Surrogate-model predictions

Formula  Space group  Case  Theory  Result
monoclinic HfO2  -  nearest-neighbor pair of a F_O substitution and a C atom occupying a Hf site  ML-predicted HSE06  binding energy (attraction positive) for C_Hf(-2) + F_O(+1) → C_Hf–F_O(-1) 1.13 eV
4H-SiC  P63mc  Cd in place of one C atom next to substitutional Cl on the C sublattice  ML-estimated HSE06  binding energy (positive if they attract) (Cd_C(-1) + Cl_C(+3) → Cd_C–Cl_C(+2)) 1.68 eV
α-Al2O3  -  Ti_Al-Fe_i pair  estimated HSE06  binding energy (attraction positive) for Ti_Al(0) + Fe_i(+1) → Ti_Al–Fe_i(+1) 0.54 eV